Task: estimate the ML-r²SCAN result for LaZn on c-BN(001).
Answer: interface energy 2.46 J/m²

Task: estimate the ML-r²SCAN result for an YGa$_{2}$/diamond(110) Schottky contact.
Answer: interface energy 3.90 J/m²

Q: What does ML-r²SCAN give for a Hf$_{3}$Si$_{2}$/GaN(000$\bar{1}$) Schottky contact?
A: The interface energy is 0.03 J/m².

Task: estimate the ML-r²SCAN result for CuAl on H-terminated diamond(001).
Answer: interface energy 1.64 J/m²

Task: estimate the ML-r²SCAN result for an YSn$_{3}$/diamond(110) Schottky contact.
Answer: interface energy 3.77 J/m²

Q: What does ML-r²SCAN give for a Nb$_{4}$N$_{5}$/Si(110) Schottky contact?
A: The interface energy is 1.40 J/m².

Task: estimate the ML-r²SCAN result for a Ni$_{2}$Ge/GaP(110) Schottky contact.
Answer: interface energy 0.96 J/m²

Task: estimate the ML-r²SCAN result for a LaRu$_{2}$/Cd$_{2}$SeTe(001) Schottky contact.
Answer: interface energy -1.42 J/m²

Task: estimate the ML-r²SCAN result for NbNi3 on ZnO(10-10).
Answer: interface energy 1.14 J/m²

Q: What does ML-r²SCAN give for a FePt/β-Ga$_{2}$O$_{3}$(001) Schottky contact?
A: The interface energy is 2.25 J/m².

Task: estimate the ML-r²SCAN result for a ScGa$_{3}$/AlGaN$_{2}$(0001) Schottky contact.
Answer: interface energy 0.52 J/m²

Task: estimate the ML-r²SCAN result for a TiTe/diamond(001) Schottky contact.
Answer: interface energy 3.36 J/m²

Task: estimate the ML-r²SCAN result for a Ni$_{3}$Sn$_{4}$/O-terminated diamond(001) Schottky contact.
Answer: interface energy -1.64 J/m²

Task: estimate the ML-r²SCAN result for Ti5Te4 on GaAs(001).
Answer: interface energy 0.26 J/m²

Task: estimate the ML-r²SCAN result for a NbIr/CdZnTe$_{2}$(001) Schottky contact.
Answer: interface energy 1.13 J/m²

Q: What does ML-r²SCAN give for Pd3Sn on AlGaSb2(001)?
A: The interface energy is 0.09 J/m².

Q: What does ML-r²SCAN give for a RhSn/AlGaSb$_{2}$(001) Schottky contact?
A: The interface energy is 0.48 J/m².

Task: estimate the ML-r²SCAN result for a Mo$_{2}$C/Ga$_{2}$AsP(001) Schottky contact.
Answer: interface energy 1.58 J/m²

Q: What does ML-r²SCAN give for a Sc$_{3}$Si$_{5}$/CdS(0001) Schottky contact?
A: The interface energy is -1.08 J/m².

Q: What does ML-r²SCAN give for a ZrRu/O-terminated diamond(111) Schottky contact?
A: The interface energy is -5.69 J/m².

Task: estimate the ML-r²SCAN result for V3Pd on β-Ga2O3(100).
Answer: interface energy -0.17 J/m²

Task: estimate the ML-r²SCAN result for V3Rh on Si(111).
Answer: interface energy 0.04 J/m²

Q: What does ML-r²SCAN give for a Dy/CdS(0001) Schottky contact?
A: The interface energy is -4.31 J/m².

Q: What does ML-r²SCAN give for Rh3Te2 on GaAs(001)?
A: The interface energy is 0.49 J/m².

Task: estimate the ML-r²SCAN result for a LaRu$_{2}$/AlGaN$_{2}$(0001) Schottky contact.
Answer: interface energy 0.39 J/m²

Task: estimate the ML-r²SCAN result for a Lu/ZnO(0001) Schottky contact.
Answer: interface energy -7.10 J/m²

Task: estimate the ML-r²SCAN result for a Nb$_{4}$N$_{5}$/Si(111) Schottky contact.
Answer: interface energy 1.36 J/m²

Q: What does ML-r²SCAN give for a CaAg/CdSe(10$\bar{1}$0) Schottky contact?
A: The interface energy is -2.17 J/m².

Q: What does ML-r²SCAN give for a Ti$_{2}$Cu$_{3}$/CdTe(001) Schottky contact?
A: The interface energy is 0.23 J/m².

Q: What does ML-r²SCAN give for LuSi on H-terminated diamond(001)?
A: The interface energy is 1.67 J/m².

Task: estimate the ML-r²SCAN result for a LaB$_{6}$/CdS(0001) Schottky contact.
Answer: interface energy -0.07 J/m²

Task: estimate the ML-r²SCAN result for a NbO/H-terminated diamond(110) Schottky contact.
Answer: interface energy -0.76 J/m²